According to ML-r2SCAN meta-GGA, a Sn$_{3}$NiCa(131) slab in Cmmm, no. 65 has an energy of adsorption of H$_{2}$O (r²SCAN meta-GGA) of -0.86 eV. According to ML-HSE06 hybrid DFT, CuFe$_{2}$NbSrO$_{7}$ in Pbam, no. 55 has a predicted band gap of 1.87 eV. According to ML-r2SCAN+rVV10, RuP$_{2}$(101) on a Nb(110) substrate (remark: this method failed a lab check) has a work of interfacial separation of 4.51 J/m2. At the ML-HSE06 hybrid DFT level, strontium peroxide (SrO$_{2}$) in P4$_{3}$32, no. 212 shows an ε$_{∞}$ of 2.79. At the ML-HSE06 + SOC level, the Ga$_{0.8125}$In$_{0.1875}$Sb/In$_{0.25}$Al$_{0.75}$As$_{0.875}$Sb$_{0.125}$ heterojunction (substrate: In$_{0.625}$Al$_{0.375}$As(001)) (remark: this method failed a lab check) shows a valence band offset E$_{v}$(In$_{0.1875}$Ga$_{0.8125}$Sb) − E$_{v}$(In$_{0.25}$Al$_{0.75}$As$_{0.875}$Sb$_{0.125}$) of 1.06 eV. At the ML-HSE06 hybrid DFT level, the (0001) surface of Tl2Zr3OF12 in R-3m (from the bulk band edges) shows an ionization potential of 7.70 eV. According to ML-r2SCAN+rVV10 with HSE06 band edges, CaSe(100) with a NaRhO$_{2}$(10-14) overlayer, lattice match 2 has a valence band offset E$_{v}$(NaRhO$_{2}$) − E$_{v}$(CaSe) of -0.01 eV. According to ML-HSE06 + SOC, Zn0.9375Cd0.0625Se/Zn0.375Cd0.1875Mg0.4375S0.375Se0.625 on InP(001) (remark: this method failed a lab check) has a conduction band offset E$_{c}$(Zn$_{0.375}$Cd$_{0.1875}$Mg$_{0.4375}$S$_{0.375}$Se$_{0.625}$) − E$_{c}$(Zn$_{0.9375}$Cd$_{0.0625}$Se) of 0.15 eV. At the ML-RPBE level, the (001) surface of MnNi2Bi in P4/mmm shows a H adsorption energy (RPBE) of -0.14 eV. At the ML-r2SCAN meta-GGA level, a ZnCa$_{5}$O$_{6}$(001) slab in C2, no. 5 shows a surface formation energy of 0.86 J/m2. According to ML-r2SCAN+rVV10, Zr$_{4}$SbSe$_{3}$ in I4/mmm, no. 139 has a predicted band gap of 0.00 eV. According to ML-r2SCAN meta-GGA, a neutral Se vacancy (VSe) in ScSeO$_{3}$Br in Pnma, no. 62 (under selenium-rich conditions) has an energy of formation of 5.09 eV. At the ML-r2SCAN+rVV10 level, a-Ga$_{2}$O$_{3}$-ZnO-SnO$_{2}$ (molar ratio 61.3:30.6:8.1) (remark: a learned potential made the glass) shows a formation energy of -1.92 eV atom⁻¹. According to ML-r2SCAN meta-GGA, a-MgO-Ta$_{2}$O$_{5}$-SiO$_{2}$ (molar ratio 48.8:22:29.3) (remark: a learned potential made the glass) has a predicted electronic band gap taking tail states into account of 3.95 eV. At the ML-DD-RSH-CAM with spin-orbit coupling level, Ba2RaHf2TiO9 in P-1 shows a predicted band gap of 4.99 eV. At the ML-r2SCAN+rVV10 with HSE06 band edges level, Dy$_{2}$O$_{3}$(110) with a rhombohedral LaAlO$_{3}$(0001) overlayer (remark: 4f levels left out) shows a valence band offset E$_{v}$(LaAlO$_{3}$) − E$_{v}$(Dy$_{2}$O$_{3}$) of -0.51 eV. At the ML-r2SCAN+rVV10 with HSE06 band edges level, La$_{10}$Si$_{8}$O$_{3}$(10-10) on a CdTe(100) substrate (remark: this method failed a lab check) shows an n-type Schottky barrier height of 0.09 eV. According to ML-r2SCAN meta-GGA, BaAgTeF in P4/nmm has a static dielectric constant ε$_{0}$ of 13.1. According to ML-r2SCAN meta-GGA, a Zr$_{3}$Si$_{2}$/CdZnTe$_{2}$(001) Schottky contact has an interface energy E$_{int}$ of 0.35 J/m2. At the ML-r2SCAN meta-GGA level, Nd$_{2}$NbGe$_{7}$Ru$_{4}$C$_{2}$ in Cmcm, no. 63 (remark: 4f levels left out) shows a predicted band gap of 0.00 eV. At the ML-r2SCAN+rVV10 level, a CuTeSe$_{3}$(010) slab in P-1, no. 2 shows a surface formation energy of 0.20 J/m2. According to ML-r2SCAN with hybrid band edges, a-Zr$_{0.8}$Ba$_{0.2}$O$_{1.8}$ on a 4H-SiC substrate (remark: a learned potential made the glass; this method failed a lab check) has a conduction band offset (CBO, Zr$_{0.8}$Ba$_{0.2}$O$_{1.8}$ relative to 4H-SiC) of 0.40 eV. At the ML-r2SCAN+rVV10 level, Cs$_{18}$K$_{4}$Te$_{11}$ in Fm-3m, no. 225 shows a modulus of rigidity of 5.9 GPa. According to ML-r2SCAN with HSE06 band edges, substitutional N on the S site (NS) in ZnCu$_{2}$GeSe$_{2}$S$_{2}$ in Pmn2$_{1}$, no. 31 (remark: further charges may be stable) has a (-1/0) thermodynamic transition level above the valence band edge of 0.23 eV.